| crystal | space group | system | method | remark | result |
|---|---|---|---|---|---|
| Al$_{2}$TeS$_{2}$ | #109 | (110) surface | ML-r²SCAN+rVV10 | - | IP 5.72 eV |
| Fe$_{2}$ZrO$_{5}$ | #63 | $\mathrm{V_{Fe}}$ defect, defect formation energy minimized over growth conditions | ML-r²SCAN with HSE06 band edges | further charges may be stable | defect formation energy with E$_{F}$ halfway between the VBM and CBM 2.65 eV |
| Ba2IrO4 | P4/mmm | - | ML-r2SCAN meta-GGA | - | hole effective mass m$_{p}$* 7.4 m₀ |
| amorphous Ga10Se80Bi10 | - | - | ML-r²SCAN with HSE06's shift | a learned potential made the glass; this method failed a lab check | predicted Tauc bandgap E$_{g}$ 1.23 eV |
| cubic CsHgF$_{3}$(110) on a trigonal silica(10$\bar{1}$1) substrate, lattice match 2 | - | - | ML-r²SCAN+rVV10 with HSE06 band edges | - | E$_{v}$(CsHgF$_{3}$) - E$_{v}$(SiO$_{2}$) 1.92 eV |
| Ga$_{0.875}$In$_{0.125}$As/In$_{0.25}$Al$_{0.25}$Ga$_{0.5}$As$_{0.3125}$P$_{0.6875}$ heterostructure on GaAs(001) | - | - | ML-HSE06 + spin-orbit coupling | this method failed a lab check | E$_{v}$(In$_{0.125}$Ga$_{0.875}$As) - E$_{v}$(In$_{0.25}$Al$_{0.25}$Ga$_{0.5}$As$_{0.3125}$P$_{0.6875}$) 0.47 eV |
| tetragonal gold(I) iodide (001)/orthorhombic GeAsSe(001) interface | - | - | ML-r²SCAN+rVV10 | this method failed a lab check | W$_{sep}$ 0.20 J/m² |
| amorphous Nb$_{0.46}$Ti$_{0.45}$W$_{0.09}$O$_{x}$ | - | - | ML-r²SCAN with HSE06's shift | a learned potential made the glass; this method failed a lab check | predicted Tauc bandgap E$_{g}$ 4.04 eV |
| amorphous Sr$_{0.56}$Al$_{0.36}$Ca$_{0.08}$O$_{x}$ | - | - | ML-r²SCAN with HSE06's shift | a learned potential made the glass; this method failed a lab check | predicted Tauc bandgap E$_{g}$ 4.61 eV |
| Sr$_{3}$Pd$_{2}$Ag$_{3}$ | #63 | - | ML-r2SCAN meta-GGA | - | bulk modulus 45.8 GPa |
| Sr$_{4}$GaSn | #15 | (201) surface | ML-r2SCAN meta-GGA | - | surface energy 0.50 J/m² |
| SrPd2Al | Pmmn | - | ML-r2SCAN meta-GGA | - | plasma frequency 4.72 eV |